Estimates, from a fitted model

ML-estimated heat of formation [eV/atom]:
Mn2Al (#164), -0.21
ZrAg3, -0.10
Co0.8Fe0.2S0.89 (Fm-3m), -0.51
Pr2CuGa (#225), -0.43
TaAsO4, -2.32
YIr3, -0.56
SnIrF6, -2.05
Ge3S, -0.19
BiS0.5Se0.5I, -0.38
BaS6, -0.73
Rh2Se3, -0.46
RbCaN, -0.48
CrSb1.3As0.7, -0.13
Nd2B2As2H8O15, -2.01
LaAl3F12, -4.03
Ti0.53Al0.47, -0.37
YIn2, -0.56
AlFeZr, -0.45
Dy2Zr2O7, -3.83
Mo1.7Pt1.3, -0.27
Fe2CuCl8, -0.95
Ni2CGe, -0.07
KVH12CoO10 (#31), -1.31
Nb0.8Cr0.2, 0.01
BiHS2F8, -1.85
KCuSe2 (#122), -0.65
Na2Sb, -0.48
Dy2SiO4F2, -3.87
Mn2N6, 0.33
Co4Ge3, -0.20
Rb2C2H2S5, -0.47
RbLa2Br7, -2.30